Rough figures, taken from calculations and perturbed at random

## α-quartz SiO2, first-neighbour pair formed by a single B atom replacing Si and one C atom in place of a host O atom
approximate HSE06 results
neutral binding energy: 4 eV

## beta-Ga2O3, nearest-neighbour pair of a single Li atom replacing Ga and C occupying one O site
approximate HSE06 results
remark: C_O–Li_Ga(+4) has rearranged away from the named sites; C_O(+5) may not be converged
Fermi-level-dependent binding energy at the host's own trapped hole's level: 5.87 eV

## zinc-blende GaAs [F-43m], S on As's site next to Zn on Ga's site
approximate HSE06 results
binding energy (Fermi level at mid-gap): 0.4 eV

## 4H-SiC, Ti substituting for Si in the first coordination shell of a vacant C site
approximate HSE06 results
association energy for Ti_Si(0) + v_C(+2) → Ti_Si–v_C(+2): 0.86 eV

## polar orthorhombic HfO2, nearest-neighbor pair of a C_O substitution and C replacing an O atom
approximate HSE06 results
remark: the host may rearrange around C_O–C_O(+8); C_O–C_O(+8) may not be converged; the host may rearrange around C_O(+6); C_O(+6) may not be converged; a level of C_O–C_O may be missing
equilibrium binding energy at the host's own trapped hole's level: -9.55 eV

## HfSiO4 [I41/amd], F on O's site next to Y on Hf's site
approximate HSE06 results
binding energy evaluated at the valence band's top: 0.56 eV

## monoclinic ZrO2, substitutional Si on the Zr sublattice next to a Ti_Zr substitution
approximate HSE06 results
binding energy (positive if they attract) (Si_Zr(0) + Ti_Zr(0) → Si_Zr–Ti_Zr(0)): 0.57 eV

## diamond, oxygen substituting for carbon beside beryllium at a carbon site
approximate HSE06 results
binding energy of the neutral pair: 6.58 eV